Learned estimates of DFT results (not first-principles results).

ML-r²SCAN+U run on CdNiO9Se2V (space group Pnma) finished: C11 = 122 GPa
ML-r²SCAN run on Zr3Ni2InZn3 (space group P-62m) finished: C11 = 206 GPa
ML-r²SCAN run on NdInO3 (space group Pna21) finished: C11 = 237 GPa
ML-r²SCAN run on LaTa2 (space group C2/m) finished: C11 = 134 GPa
ML-r²SCAN run on CuSb4Se2 (space group Cmcm) finished: C11 = 78 GPa
ML-r²SCAN run on BaN4O2SrW2 (space group Pc) finished: C11 = 279 GPa
ML-r²SCAN run on Cu12Si2Sn (space group I4/m) finished: C11 = 217 GPa
ML-r²SCAN run on Nd6O15Sr3Te (space group Pnma) finished: C11 = 186 GPa
ML-r²SCAN run on PtY6Zn5 (space group Cmmm) finished: C11 = 131 GPa
ML-r²SCAN run on BiO3Y (space group R3c) finished: C11 = 135 GPa
ML-r²SCAN run on SrTe2 (space group R-3m) finished: C11 = 50 GPa
ML-r²SCAN run on Au3Ba5Rh2 (space group C2/m) finished: C11 = 48 GPa
ML-r²SCAN run on Cd4PdSr (space group Pmma) finished: C11 = 70 GPa
ML-r²SCAN run on Ba8InSn3Sr4 (space group P-1) finished: C11 = 33 GPa
ML-r²SCAN run on Au4Ge28Sc16Ti21V3 (space group Cmcm) finished: C11 = 213 GPa
ML-r²SCAN run on Ca6P3O2 (space group I4/mmm) finished: C11 = 110 GPa